Estimated by a model fitted to DFT

| Compound | Method | Remark | Work per unit area to separate the interface into two free surfaces [J m-2] |
|---|---|---|---|
| PaAs (100)/monoclinic BiVO4 (010) stack | surrogate r2SCAN+rVV10 | this method failed a lab check: work of separation | 2 |
| ZnF2 (101)/Nb2O5 (100) stack | surrogate r2SCAN+rVV10 | - | 1.9 |
| rhombohedral GeTe (11-20)/tetragonal BaTiO3 (210) stack | surrogate r2SCAN+rVV10 | - | 0.9 |
| MgCu2 (111)/rhombohedral MoS2 (0001) stack | surrogate r2SCAN+rVV10 | this method failed a lab check: work of separation | 1 |
| NbGa3 (101)/Nb2Se (001) stack | surrogate r2SCAN+rVV10 | - | 1.6 |
| Y5Si3 (0001)/Na2Se (111) stack | surrogate r2SCAN+rVV10 | this method failed a lab check: work of separation | 1 |
| Rb2CaH4 (001)/ThS2 (100) stack | surrogate r2SCAN+rVV10 | - | 0.2 |
| I-4 Ni3P(101) on P42/mnm TaO2(100) | surrogate r2SCAN+rVV10 | - | 1.6 |
| NdCd (110)/Hf3Si2 (100) stack | surrogate r2SCAN+rVV10 | - | 2.6 |
| YPd3 (111)/Pd3Te2 (021) stack | surrogate r2SCAN+rVV10 | - | 2.4 |
| Fm-3m PbF2(111) on I41/a CaZnF4(112) | surrogate r2SCAN+rVV10 | - | 0.7 |
| CoSi2 (110)/TiPtSn (110) stack | surrogate r2SCAN+rVV10 | this method failed a lab check: work of separation | 3.1 |